These calculated values have been blurred a little, so none is exact

ferroelectric orthorhombic HfO2, V_O-H_i pair; approximate hybrid DFT (HSE06) (remark: the atom fills the vacancy); (+1/−1) level relative to the valence band maximum 5.27 eV
hexagonal GaN, C_N-Ca_Ga pair; approximate hybrid DFT (HSE06) (remark: C_N–Ca_Ga(+4) may not be converged; the host may rearrange around C_N(+3)); pairing energy (C_N••• + Ca_Ga• ⇌ (C_N–Ca_Ga)••••, energy cost of separating the pair) 3.36 eV
4H-SiC (P63mc), O on C's site next to Si on C's site; approximate hybrid DFT (HSE06); pairing energy (O_C•• + Si_C× ⇌ (O_C–Si_C)••, energy cost of separating the pair) 0.42 eV
2H-WSe2 (#194), Nb_W-V_W pair; approximate hybrid DFT (HSE06); pairing energy (neutral pair from neutral constituents, energy cost of separating the pair) 0.32 eV
GaSb (#216), interstitial P (P_i) diffusion, zinc-blende, -1 charge state; approximate DFT (r2SCAN) (remark: The final single points moved r2SCAN's barrier by +0.25 eV, so it depends on the k-points, or on which electronic state a run finds); migration barrier for 3D percolation 1.08 eV
quartz (SiO2) (#154), Mg_Si-N_O pair; approximate hybrid DFT (HSE06) (remark: Mg_Si–N_O can rearrange into a lower defect); (+1/0) level relative to the valence band maximum 2.08 eV
HfZrO4 (#7), W_Hf-V_Hf pair, long-range-ordered alloy; approximate hybrid DFT (HSE06) (remark: some electrons of W_Hf–v_Hf(-7) may be the host's own; W_Hf–v_Hf(-7) may not be converged; W_Hf–v_Hf can rearrange into a lower defect; some electrons of W_Hf(-3) may be the host's own; v_Hf can rearrange into a lower defect; a level of W_Hf–v_Hf may be missing); pairing energy (W_Hf′′′ + V_Hf′′′′ ⇌ (W_Hf–V_Hf)′′′′′′′, energy cost of separating the pair) -0.74 eV
BN (F-43m), vacancy of N next to interstitial H; approximate hybrid DFT (HSE06) (remark: v_N–H_i can rearrange into a lower defect; v_N can rearrange into a lower defect); pairing energy (V_N• + H_i′ ⇌ (V_N–H_i)×, energy cost of separating the pair) 4.73 eV